amorphous 67B2O3·20Al2O3·13Ta2O5 by ML-r2SCAN+rVV10 (remark: a learned potential made the glass) -> elastic modulus 49 GPa
Y2Mo3O12 (yttrium molybdate) (P-421m), (110) surface plane, from the bulk band edges by ML-r2SCAN meta-GGA -> ionization potential 8.7 eV
Cr66Co19Hf15 metallic glass by ML-r2SCAN meta-GGA (remark: a learned potential made the glass) -> formation energy per atom (E_form) 0.3 eV per atom
Li-Fe-Co compound LiFe3Co4 (Im-3m) by ML-r2SCAN meta-GGA -> predicted bandgap 0.0 eV
HfMg5B2W2O16 (P2/c), neutral Hf vacancy, Hf-rich by ML-r2SCAN meta-GGA -> defect formation enthalpy ΔH_f 15.9 eV
Li2CuNbSe2S2 (Cmm2), S on Li's site, in the growth that favours it most by ML-r2SCAN+rVV10 with HSE06 band edges (remark: further charges may be stable) -> E_form (E_F at midgap) 1.8 eV
amorphous 50.4Al2O3·39.4MgO·7.1La2O3·3.1SiO2 by ML-r2SCAN meta-GGA (remark: a learned potential made the glass) -> formation energy per atom (ΔE_f) -3.1 eV per atom
Re in Pd at 500 K by ML-r2SCAN meta-GGA -> free energy of grain boundary segregation -0.2 eV
TlFe on amorphous ZrO2 by ML-r2SCAN meta-GGA (remark: a learned potential made the glass) -> unrelaxed W_ad 0.3 J m-2
rock salt-structured NaCl(110) with an Al3Sc(111) overlayer by ML-r2SCAN+rVV10 (remark: this method failed a lab check) -> reversible work per unit area to separate the interface into two free surfaces 0.4 J m-2
LaCuOS (lanthanum copper oxysulfide) (P4/nmm), S-site P, optimal growth conditions for forming the defect by ML-r2SCAN with HSE06 band edges (remark: further charges may be stable) -> E_form (E_F at midgap) 1.2 eV
Ca2Mn3Sb12Rh9 (Aem2) by ML-r2SCAN+rVV10 -> predicted bandgap 0.0 eV